formula  symmetry  system  theory  remark  result
Sr<sub>2</sub>ZnSbAs  #36  -  ML-r2SCAN+rVV10 and r2SCAN  -  Fröhlich coupling constant α for holes 0.7
Ba<sub>3</sub>P<sub>2</sub>Se<sub>8</sub>  #14  La<sub>Ba</sub> defect, in the growth that favours it most  ML-r2SCAN+rVV10 with HSE06 band edges  further charges may be stable  defect formation energy at the valence band maximum (q = +1) -0.3 eV
V2S5  Pm  -  ML-r2SCAN+rVV10  -  density of states at the Fermi level 0.18 per eV per atom
Ca6Ga2Fe9As3C3N2  P3m1  -  ML-DFT (r2SCAN)  -  ω<sub>p</sub>,max 1.6 eV